We used a machine-learned model to estimate what the named method would give for every value below; these are not calculations or measurements. Some random noise has been added.

The estimated HSE06 functional places the pairing energy (isolated neutral defects minus neutral pair, positive if bound) for a single Sb atom replacing O and the N_O substitutional defect in adjacent positions in the La2O3 lattice at 0.24 eV.
[estimated HSE06] The defect-pair binding energy (all species neutral, positive for attraction) for the nearest-neighbour pair of one Sc atom in place of a host Ce atom and a single C atom replacing O in fluorite CeO2 is about -0.22 eV.
Note on Se substituting for O adjacent to the P_O substitutional defect in In2O3 (Ia-3): neutral complex binding energy with estimated HSE06 is about 0.2 eV.
In the case of Pd occupying one Sn site immediately neighbouring H at an interstitial site in rutile SnO2, the binding energy (energy released when two neutral defects form a neutral pair) from estimated HSE06 is about 2.4 eV.
The estimated HSE06 functional places the pairing energy (isolated neutral defects minus neutral pair, positive if bound) for the Co_i defect immediately neighbouring the W_Ga substitutional defect in GaP at 1.2 eV.
The table lists the estimated HSE06 pair stabilization energy (energy saved by combining two neutral defects into a neutral complex) for the 1NN complex of interstitial S with a single Br atom replacing O in HfO2 (P21/c) as 3.3 eV.
With estimated HSE06, the pair binding energy (energy of the isolated neutral defects minus that of the neutral pair) for a complex of one S atom in place of a host O atom and a single Cl interstitial at nearest-neighbour separation in TiO2 (P42/mnm) is 1.0 eV.
With estimated HSE06, the defect-pair binding energy (all species neutral, positive for attraction) for the nearest-neighbour configuration of La on the Zr sublattice and interstitial O in zircon, ZrSiO4 is 0.7 eV.
We consider one C atom in place of a host Se atom and the B_i defect side by side in zinc-blende ZnSe, for which the estimated HSE06 binding energy (neutral pair relative to its separate neutral parts, positive if bound) is 4.6 eV.
Estimated HSE06 | H at a site normally held by O and one Au atom in an interstitial position side by side in rutile TiO2 (remark: all defects neutral) | pair binding energy | 1.7 eV
System: the nearest-neighbour pair of the V_Zn defect and one Ti atom in place of a host Zn atom in ZnTe; functional: estimated HSE06; binding energy (cost of moving the two defects far apart, all species neutral): 2.79 eV.
As for P at a site normally held by S and C at a site normally held by S side by side in ZnS (F-43m) (remark: all defects neutral), the pair binding energy with estimated HSE06 comes out at 0.72 eV.
[estimated HSE06] The association energy (energy released on pairing, with all species neutral) for the first-neighbour pair formed by Cl at a site normally held by O and the O_i defect in rock-salt MgO is 3.2 eV.
Next is Li at an interstitial site and substitutional S on the O site in adjacent positions in the In2O3 (Ia-3) lattice, where estimated HSE06 puts the pair binding strength (energy by which the neutral pair lies below its separate neutral constituents) at 0.02 eV.
